# Values estimated by a neural network for possibly hypothetical materials (not simulated directly)

formula, space group, theory, hole density-of-states effective mass [m_0]
BrKRb2Se, P4/mmm, ML-r2SCAN+rVV10, 5
BaO6PbTe, P312, ML-r²SCAN, 12
Ba2LaAlO5, P21/c, ML-r2SCAN+U, 8
CaSeSnTe, Pmm2, ML-r2SCAN+rVV10, 0.23
F8NpO14Rb2Ta6, Cmmm, ML-r²SCAN, 11
CaO14P4Sc2, P1, ML-r2SCAN+U, 9
GePbPd2Zr2, F-43m, ML-r²SCAN, 3.3
Ba2BiCa2OSb, I4mm, ML-r2SCAN+rVV10, 0.8